Machine-learning estimates, not calculations

4H-SiC, defect pair of a Bi dopant on a Si site and an As dopant on a Si site by ML-hybrid DFT (HSE06) (remark: shallow levels aren't counted) → (2+/0) transition level below the conduction band 1.15 eV